formula	theory	remark	interface separation energy [J m⁻²]
Bi(0001) on a Si3N4(0001) (α-silicon nitride type) substrate	ML-r²SCAN+rVV10	this method failed a lab check	0.44